crystal & space group & case & method & remark & result \\
\hline
Ag$_{0.5}$K$_{0.5}$NbO$_3$/BaGe$_{0.75}$Ti$_{0.25}$O$_3$ interface, pseudomorphic on SrTiO$_3$(001) & - & - & an ML model of a dielectric-dependent hybrid+SOC & this method failed a lab check & CBO (BaTi$_{0.25}$Ge$_{0.75}$O$_3$ − K$_{0.5}$Ag$_{0.5}$NbO$_3$) 0.51 eV \\
β-Ga$_{0.5}$Al$_{1.5}$O$_3$/β-In$_{0.5}$Al$_{1.5}$O$_3$ interface, pseudomorphic on β-Al$_{1.25}$Ga$_{0.75}$O$_3$(010) & - & - & an ML model of a dielectric-dependent hybrid+SOC & this method failed a lab check & VBO (β-Al$_{1.5}$Ga$_{0.5}$O$_3$ − β-Al$_{1.5}$In$_{0.5}$O$_3$) 0.06 eV \\
rhombohedral Na$_8$GeP$_3$Te$_3$ & R$\bar{3}$m & - & ML-r²SCAN+rVV10 & - & ω$_p$ 1.48 eV \\
Pr2MnN3 & Immm & - & ML-hybrid DFT (HSE06) & 4f levels left out & estimated bandgap energy 0.19 eV \\
monoclinic Al$_6$Ge$_3$SeS$_2$ & C2/m & paired Ge-on-Al and Al-on-Ge antisites, charge: 0 & ML-DFT (r2SCAN) & - & energy cost of swapping two nearby atoms 1.77 eV \\
ZnSe (001)/ScP interface & - & - & ML-DFT (r2SCAN) & - & specific interface energy γ$_i$ 0.01 J/m^2 \\
Zr3RhS & Cmcm & - & ML-DFT (r2SCAN) & - & formation energy per atom -1.12 eV per atom \\
monoclinic AcGaCrO$_6$ & P2$_1$/c & - & ML-PBE0 & - & optical dielectric constant 3.72 \\
Al (100)–ML MoSSe (S side down) interface & - & - & ML-r²SCAN+rVV10 & - & work per unit area to rigidly separate the interface 0.49 J/m^2 \\
beta-tungsten & - & Ti in dilute solid solution & ML-DFT (r2SCAN) & - & solution energy E$_{sol}$ (elemental solute reference) -0.39 eV \\
monoclinic La$_2$YbInCu$_4$O$_{12}$ & Pc & - & ML-r²SCAN+U & - & effective mass of electrons 4.3 mₑ \\
CuHg2Se3 & Cc & - & ML-PBEsol+SOC & - & room-temperature resistivity 86 μΩ·cm \\